Estimated by a model fitted to DFT

[surrogate r²SCAN+rVV10] AgCoO2(0001)/Nb2O5(100): work of separation = 1.26 J/m²
[surrogate r²SCAN+rVV10] YNi2(100)/LiBr(100) (remark: this method failed a lab check: work of separation): work of separation = 0.5 J/m²
[surrogate r²SCAN+rVV10] I41/amd Sn(100) on R-3m PtCoO2(11-20): work of separation = 2.06 J/m²
[surrogate r²SCAN+rVV10] Na2S5(011)/HoN(100): work of separation = 0.5 J/m²
[surrogate r²SCAN+rVV10] hexagonal NbN(10-12)/LaSe(100): work of separation = 2.83 J/m²
[surrogate r²SCAN+rVV10] PtSi(101)/IrO2(100): work of separation = 2.56 J/m²
[surrogate r²SCAN+rVV10] InSiTe3(0001)/BaSiF6(11-20): work of separation = 0.21 J/m²
[surrogate r²SCAN+rVV10] YI3(0001)/Na3As(0001): work of separation = 0.2 J/m²
[surrogate r²SCAN+rVV10] Ni2Si(100)/BaPd(010): work of separation = 1.81 J/m²
[surrogate r²SCAN+rVV10] Pm-3m YAg(110) on P6/mmm YB2(11-20): work of separation = 2.43 J/m²
[surrogate r²SCAN+rVV10] Sr2NI(0001)/K2PdCl4(100): work of separation = 0.13 J/m²
[surrogate r²SCAN+rVV10] Zr3Ge(100)/K(110): work of separation = 0.9 J/m²
[surrogate r²SCAN+rVV10] Ta(100)/Zn(0001): work of separation = 3.2 J/m²
[surrogate r²SCAN+rVV10] Ta2N(10-10)/BaSe3(001) (remark: this method failed a lab check: work of separation): work of separation = 2.8 J/m²
[surrogate r²SCAN+rVV10] MgAg(111)/CoSi2(111): work of separation = 2.1 J/m²
[surrogate r²SCAN+rVV10] MgTiO3(10−14) (ilmenite structure)/La(001) interface (remark: this method failed a lab check: a work of adhesion's change between two substrates): work of separation = 1.22 J/m²
[surrogate r²SCAN+rVV10] P63/mmc C(0001) on Pnma NiGe(001): work of separation = 0.39 J/m²
[surrogate r²SCAN+rVV10] SnF3(100)/NaI(100): work of separation = 0.35 J/m²
[surrogate r²SCAN+rVV10] TiSi(001)/ZrB2(0001): work of separation = 3.74 J/m²
[surrogate r²SCAN+rVV10] WSi2(001)/WSe2(0001) (remark: this method failed a lab check: work of separation): work of separation = 0.51 J/m²
[surrogate r²SCAN+rVV10] Pm-3m AuZn(110) on Fm-3m CoSi2(110): work of separation = 2.47 J/m²
[surrogate r²SCAN+rVV10] Sb2Te2Se(0001)/AlNbO4(110): work of separation = 0.34 J/m²
[surrogate r²SCAN+rVV10] Ni(110)/Au(111): work of separation = 3.24 J/m²
[surrogate r²SCAN+rVV10] RuAl(110)/Ba2ZnO3(010) (remark: this method failed a lab check: work of separation): work of separation = 0.83 J/m²
[surrogate r²SCAN+rVV10] NiSi3P4(102)/Y2Ti2O7(110): work of separation = 1.16 J/m²
[surrogate r²SCAN+rVV10] CoGa3(100)/TaC(100): work of separation = 1.8 J/m²
[surrogate r²SCAN+rVV10] Ca3WO6(10-1)/BiFeO3(11-20): work of separation = 2.53 J/m²
[surrogate r²SCAN+rVV10] PdCoO2(01-15)/Ta2GaC(0001): work of separation = 4.51 J/m²
[surrogate r²SCAN+rVV10] WC(10-10)/monoclinic MoO2(010): work of separation = 1.4 J/m²
[surrogate r²SCAN+rVV10] I4/mmm K2HgO2(001) on P6322 BaAl2O4(0001): work of separation = 0.9 J/m²
[surrogate r²SCAN+rVV10] ScB12(100)/Ge(110) (remark: this method failed a lab check: work of separation): work of separation = 1.89 J/m²